A fitted model's guesses (not calculations).

tungsten sulfoselenide (space group P-3m1), F_Se center
functional: ML-DD-RSH-CAM
remark: further charges may be stable
(+/0) thermodynamic transition level below the conduction band edge: 0.82 eV

BaAg2O2 (space group I41/amd), N on O's site
functional: ML-r2SCAN with HSE06 band edges
remark: further charges may be stable
(+/0) thermodynamic transition level below the conduction band edge: 2.46 eV

Ba3Sn2P4 (space group P2_1/c), O_P center
functional: ML-HSE06
remark: further charges may be stable
(+/0) thermodynamic transition level below the conduction band edge: 0.20 eV

Y2SnS5 (space group Pbam), interstitial H
functional: ML-r2SCAN with HSE06 band edges
remark: further charges may be stable
(+/0) thermodynamic transition level below the conduction band edge: 0.00 eV

CdZnSe2 (space group Cm), Al on Zn's site
functional: ML-r2SCAN+rVV10 with HSE06 band edges
remark: further charges may be stable
(+/0) thermodynamic transition level below the conduction band edge: 0.01 eV

Ga3AlO6 (space group P-1), Cl_O center
functional: ML-r2SCAN with HSE06 band edges
remark: further charges may be stable
(+/0) thermodynamic transition level below the conduction band edge: 0.06 eV

TiS3 (space group P21/m), F on S's site
functional: ML-r2SCAN+rVV10 with HSE06 band edges
remark: further charges may be stable
(+/0) thermodynamic transition level below the conduction band edge: 0.07 eV

AuGeAs (space group C2), Se_As center
functional: ML-r2SCAN with HSE06 band edges
remark: further charges may be stable
(+/0) thermodynamic transition level below the conduction band edge: 0.00 eV

La4N2Se3 (space group C2/c), H_Se center
functional: ML-HSE06
remark: further charges may be stable
(+/0) thermodynamic transition level below the conduction band edge: 0.34 eV

Ga4Sb3As (space group P-43m), As_Ga center
functional: ML-HSE06
remark: further charges may be stable
(+/0) thermodynamic transition level below the conduction band edge: 0.10 eV

Ca3Y2Sb4 (space group Cc), Te_Sb center
functional: ML-HSE06
remark: further charges may be stable
(+/0) thermodynamic transition level below the conduction band edge: 0.03 eV

manganese tetraphosphide (space group P2_1/c), V_P center
functional: ML-DD-RSH-CAM
remark: further charges may be stable
(+/0) thermodynamic transition level below the conduction band edge: 1.08 eV